Values estimated by a neural network for possibly hypothetical materials:

niobium nickel silicide (Nb3Ni7Si4) (R3m, No. 160) by ML-r2SCAN meta-GGA -> imaginary dielectric function ε2 (interband only) at 2 eV 23.0